Estimated by a model fitted to DFT

α-quartz GeO2 (P3121), Sn on Ge's site next to interstitial Be by ML-HSE (remark: shallow levels aren't counted) -> transition level above valence band (+2/0) 4.01 eV
monoclinic ZrO2 (P21/c), B on Zr's site next to Hf on Zr's site by ML-predicted HSE -> binding energy (positive if they attract) (between neutral defects) 0 eV
monoclinic hafnia, F<sub>i</sub>–N<sub>i</sub> center by estimated HSE (remark: shallow levels aren't counted) -> transition level above valence band (+2/+1) 1.44 eV
zircon (ZrSiO<sub>4</sub>), La<sub>Zr</sub>–v<sub>Zr</sub> center by ML-predicted HSE (remark: shallow levels aren't counted) -> transition level above valence band (0/-1) 1.33 eV
gallium phosphide, Mn<sub>Ga</sub>–N<sub>P</sub> center by estimated HSE -> binding energy (positive if they attract) (Mn_Ga(-2) + N_P(0) → Mn_Ga–N_P(-2)) 0.48 eV
gallium arsenide, Al<sub>Ga</sub>–Mn<sub>i</sub> center by ML-HSE -> binding energy (positive if they attract) (Al_Ga(0) + Mn_i(0) → Al_Ga–Mn_i(0)) 0.11 eV
InGaAs2 (P-4m2), Sn migration by the interstitial mechanism, ordered zinc-blende, charge 0 by ML-HSE -> migration barrier 0.7 eV
corundum aluminum oxide, tungsten–vacancy pair moving on the aluminum sublattice, charge state -2 by ML-estimated r²SCAN -> migration barrier 3.05 eV
gallium nitride, B<sub>Ga</sub>–Cu<sub>Ga</sub> center by ML-predicted HSE (remark: shallow levels aren't counted) -> transition level above valence band (0/-1) 0.76 eV
anatase (titanium dioxide), Te<sub>O</sub>–Li<sub>i</sub> center by ML-predicted HSE -> binding energy (positive if they attract) (Te_O(+4) + Li_i(+1) → Te_O–Li_i(+5)) -0.12 eV
gallium antimonide, Re<sub>Ga</sub>–Si<sub>Ga</sub> center by ML-predicted HSE (remark: shallow levels aren't counted) -> transition level above valence band (+2/+1) 0.07 eV
HfSiO4 (I41/amd), Mo on Hf's site next to interstitial Cu by estimated HSE (remark: shallow levels aren't counted) -> transition level above valence band (+3/+2) 2.08 eV